Learned estimates of DFT results (not calculations):

1. SnLu2Se4 in Pnma, (100) surface: ML-r2SCAN meta-GGA valence band maximum below the vacuum level 5.14 eV
2. ordered Sr0.5Ca0.5GeS4 in P21, (001) slab: ML-r2SCAN meta-GGA valence band maximum below the vacuum level 5.84 eV
3. Cs7CdNi6Au2F27 in P4/nmm, (001) slab: ML-r2SCAN+U valence band maximum below the vacuum level 5.27 eV
4. YAu3S3 in R-3c, (02-21) slab: ML-r2SCAN+rVV10 valence band maximum below the vacuum level 5.77 eV
5. K4SiSe2S2 in P21212, (010) slab: ML-r2SCAN+rVV10 valence band maximum below the vacuum level 3.42 eV
6. HgBScGeP4 in P21, (101) slab: ML-r2SCAN meta-GGA valence band maximum below the vacuum level 5.19 eV
7. MgV2Se4 in Pnnm, (100) slab: ML-r2SCAN meta-GGA valence band maximum below the vacuum level 4.72 eV
8. TlErCl4 in Pbcm, (100) surface: ML-r2SCAN meta-GGA (remark: 4f levels left out) valence band maximum below the vacuum level 6.96 eV
9. Rb3Y2ScS6 in C2/m, (100) surface: ML-r2SCAN+rVV10 valence band maximum below the vacuum level 4.28 eV
10. YAgS2 in P3m1, (01-13) slab: ML-r2SCAN+rVV10 valence band maximum below the vacuum level 5.71 eV
11. Ce2Ge2Te5 in Pnma, (001) slab: ML-r2SCAN+rVV10 valence band maximum below the vacuum level 4.75 eV
12. CdSe in Pbca, (001) slab: ML-r2SCAN+rVV10 valence band maximum below the vacuum level 6.06 eV
13. Sr6La2Al3IrO15 in Cmc21, (010) slab: ML-r2SCAN meta-GGA valence band maximum below the vacuum level 2.44 eV
14. SrInIO6 in P-31c, (0001) slab: ML-r2SCAN meta-GGA valence band maximum below the vacuum level 4.97 eV
15. CaCrO(PO4) in C2/c, (111) slab: ML-r2SCAN+U+rVV10 valence band maximum below the vacuum level 5.37 eV
16. LiSr2YSi2 in P-4m2, (103) surface: ML-r2SCAN meta-GGA valence band maximum below the vacuum level 2.77 eV
17. Ca2(O2)F2 in C2/m, (001) slab: ML-r2SCAN+rVV10 valence band maximum below the vacuum level 5.50 eV
18. Te3As3Y in I213, (100) slab: ML-r2SCAN meta-GGA valence band maximum below the vacuum level 5.13 eV
19. C13H13ClFNO6 in P21, (001) surface: ML-r2SCAN+rVV10 valence band maximum below the vacuum level 6.09 eV
20. Ca5MgS6 in C2/m, (20-1) slab: ML-r2SCAN meta-GGA valence band maximum below the vacuum level 5.16 eV
21. MgTi2O5 in Cmc21, (021) slab: ML-r2SCAN+rVV10 valence band maximum below the vacuum level 7.03 eV
22. SeO3 in C2/c, (110) slab: ML-r2SCAN meta-GGA valence band maximum below the vacuum level 9.45 eV
23. Ba2LuTa3Pd3O17 in P-1, (01-1) slab: ML-r2SCAN meta-GGA valence band maximum below the vacuum level 5.74 eV
24. Li3S2 in R-3, (02-21) surface: ML-r2SCAN meta-GGA valence band maximum below the vacuum level 4.60 eV
25. CsGaH3 in C2/m, (11-1) slab: ML-r2SCAN meta-GGA valence band maximum below the vacuum level 4.48 eV
26. CaSnTe2 in P4/nmm, (001) slab: ML-r2SCAN+rVV10 valence band maximum below the vacuum level 4.44 eV
27. Ca2GeSe4 in Pnma, (012) slab: ML-r2SCAN meta-GGA valence band maximum below the vacuum level 5.39 eV
28. Rb2S in Pnma, (100) surface: ML-r2SCAN meta-GGA valence band maximum below the vacuum level 2.46 eV
29. CsCuSe2 in P21/c, (120) slab: ML-r2SCAN+rVV10 valence band maximum below the vacuum level 3.62 eV
30. AlGe2As in I-42d, (102) slab: ML-r2SCAN+rVV10 valence band maximum below the vacuum level 4.98 eV
31. KCuZrS3 in Cmcm, (010) slab: ML-r2SCAN+rVV10 valence band maximum below the vacuum level 2.12 eV
32. GeB2O4 in Pna21, (110) slab: ML-r2SCAN meta-GGA valence band maximum below the vacuum level 6.47 eV